Task: estimate the ML-HSE06 with spin–orbit coupling result for the junction between GaSb and In0.5Al0.5As0.625Sb0.375 on Al0.8125Ga0.1875Sb(001) (remark: this method failed a lab check).
Answer: VBO (GaSb − In0.5Al0.5As0.625Sb0.375) 0.48 eV

Task: estimate the ML-r2SCAN meta-GGA result for NiZnAs in F-43m, no. 216.
Answer: r2SCAN plasma frequency 6.55 eV

Task: estimate the ML-r2SCAN meta-GGA result for Mo3Mg7Hf2 in R-3m, no. 166.
Answer: predicted energy gap 0.00 eV

Q: What does ML-r2SCAN meta-GGA give for Tc9Al8Au10 in Pmm2, no. 25?
A: The bulk modulus B_0 is 186 GPa.